{"compound": "1L Sb₂Te₃ supported on MoSi₂(110)", "method": "ML-r²SCAN+rVV10 with HSE06 band edges", "remark": "this method failed a lab check", "n-SBH [eV]": -0.2}